ML estimates for possibly hypothetical materials:

When the (110) surface of Ba2PtO4 in P4322 is calculated with ML-r²SCAN+rVV10, the IP is 2.90 eV.

We ran ML-r²SCAN+U+rVV10 on the (10-14) surface of ScCO3 in R-3c and found that its IP is 6.69 eV.

When the As4O11Ta2 (010) surface in No. 2 is calculated with ML-DFT-r2SCAN, the IP is 6.65 eV.

We ran ML-r²SCAN+rVV10 on the (130) surface of FrNdCdS2Te in Cmcm (remark: 4f levels left out) and found that its IP is 4.66 eV.

We ran ML-DFT-r2SCAN on the (10-1) surface of Nb6Al5Co10O36 in P1 and found that its IP is 5.59 eV.

When the In2MgP4Sn (110) surface in No. 121 is calculated with ML-r²SCAN+rVV10, the IP is 5.59 eV.

When the Cs2O6TeW (100) surface in No. 11 is calculated with ML-DFT-r2SCAN, the IP is 4.93 eV.

When the (010) surface of C2H10N2S4W in P212121 is calculated with ML-r²SCAN+rVV10, the IP is 5.51 eV.

When the Li7MgN9O7Si8 (120) surface in No. 1 is calculated with ML-DFT-r2SCAN, the IP is 4.84 eV.

We ran ML-DFT-r2SCAN on the AsCa2F10P (211) surface in No. 140 and found that its IP is 7.32 eV.

We ran ML-r²SCAN+rVV10 on the (001) surface of GeTeSe in Pnna and found that its IP is 5.57 eV.

We ran ML-DFT-r2SCAN on the (010) surface of NaTi2N3 in Immm and found that its IP is 4.29 eV.